Formula & Symmetry & Functional & Remark & Result \\
\hline
melt-quenched amorphous Ge$_{29}$As$_{38}$Se$_{33}$ (at.%) & - & ML-r2SCAN+rVV10 & a learned potential made the glass & Young's modulus 27.4 GPa \\
Ga$_2$O$_3$(100) (C2/m) deposited on Bi$_2$O$_2$Te(101) (I4/mmm) & - & ML-r2SCAN+rVV10 & this method failed a lab check & work of separation 0.48 J/m² \\
Y$_2$TiO$_5$(11$\bar{2}$) surface & #15 & ML-DFT (r2SCAN) & - & ionization potential 6.43 eV \\
stack of two NiTeBr$_2$ monolayers & - & ML-r2SCAN+rVV10 & this method failed a lab check & work of separation 0.256 J/m² \\
PbSn(100) surface & #216 & ML-r2SCAN+rVV10 & - & work function 4.18 eV \\
Cs$_3$Rb$_4$NaIr$_2$O$_8$ & #63 & ML-DFT (r2SCAN) & without LO-TO splitting & top optical phonon 724 cm⁻¹ \\
Cs4Sr14Cu2Se & P-3m1 & ML-r2SCAN+rVV10, from the Fermi surface & - & mean plasma frequency 1.55 eV \\
film of Ru(0001) on NiSi$_2$(111) (fluorite structure) & - & ML-r2SCAN+rVV10 & this method failed a lab check & work of separation 4.06 J/m² \\